A neutral single vacancy in Al (aluminum) (P4_132) (μ_Al at the Al-rich limit) was studied in ML-DFT-r2SCAN, where its E_form equals 0.73 eV.